Source of all values: a machine-learned model estimating the named method's output, not calculations or measurements. Some random noise has been added.

ML-HSE06 sequential binding energy (energy with which the preformed neutral cluster holds one further neutral interstitial) for Si containing a single N interstitial attached to a vacant site bordered by four Al in substitutional positions: about 5.2 eV.
The ML-HSE06 result for the neutral-state binding energy of Ge with an extra Mo atom between lattice sites sitting right next to a single Mn interstitial is 1.7 eV.
For the first-neighbour pair formed by the Cl_O substitutional defect and Ni at an interstitial site in θ-Al2O3 (remark: all defects neutral), ML-HSE06 gives the defect-defect binding energy as -0.51 eV.
What does ML-HSE06 give for the overall cluster binding energy (all species neutral, positive when more stable than the fully separated parts) of the CBi3V complex in Ge (Fd-3m)? 4.8 eV.
Our ML-HSE06 estimate of the binding energy (drop in energy from two distant neutral defects to one neutral pair) for the Sb_O substitutional defect paired with Li at an interstitial site at nearest-neighbour distance in orthorhombic Si2N2O is 3.2 eV.
Based on ML-r2SCAN, the best-site segregation energy (interface minus semiconductor interior) for the Cu/Si(110) interface with P at a site normally held by Si (remark: an idealized interface) is estimated at -1.08 eV.
Using ML-r2SCAN, we find that the work of separation for Cu(001) on rock salt-type ZrC(110) with Ti at 1/4 monolayer coverage between them (remark: not checked against measurements) is about 2.83 J/m².
Based on ML-r2SCAN, the interfacial work of separation (both surfaces relaxed, impurity retained by the one that binds it more strongly) for Au(111) bonded to MoN-ended MoN(11-20) (δ-MoN structure) with a sheet density of 1.1e15 Ti atoms per cm² in between (remark: not checked against measurements) is estimated at about 3.6 J/m2.
The ML-HSE06 value of the neutral binding energy (referenced to the two isolated neutral defects, positive if pairing is favoured) for one Si atom in place of a host Sn atom and Pt substituting for Sn side by side in SnO (P4/nmm) is 1.71 eV.
Within ML-HSE06, the neutral-state binding energy for N on the Ge sublattice and a single P atom replacing Ge side by side in germanium comes to 1.3 eV.
For the interface segregation energy (lowest-energy interface site minus semiconductor bulk site) for the RhSi/SiGe(110) interface with Be at a site normally held by Si (remark: an idealized interface), the ML-r2SCAN value is -1.3 eV.
For a substitutional Se atom at the boundary between Si(001) and a film of Ti3Sb (remark: an idealized interface), the interface segregation energy (referenced to the dopant inside the semiconductor, negative if the best interface site attracts it) expected from ML-r2SCAN is -2.9 eV.
In ML-r2SCAN+rVV10, the interfacial work of separation associated with the interface between W(110) and Hf-ended orthorhombic perovskite-type SrHfO3(101) containing H at 7.5 atoms per nm² (remark: this method failed a lab check: a work of adhesion's change between two substrates) is 1.34 J/m².
System: F at an interstitial site at the interface between Sr5Si3 (relaxed from COD 8101453) and SiGe(001) (remark: an idealized interface); functional: ML-r2SCAN; bulk-to-interface segregation energy: -4.05 eV.
Checked the ML-HSE06 neutral-pair binding energy (positive when the pair is more stable than its separate neutral parts) for Te on a host lattice site adjacent to one C atom in an interstitial position in Si (Fd-3m) and got 1.00 eV.
With ML-r2SCAN, the interfacial segregation energy for a single Cu interstitial at the boundary between SiGe(110) and a film of Mo3Ge (remark: an idealized interface) is -1.49 eV.
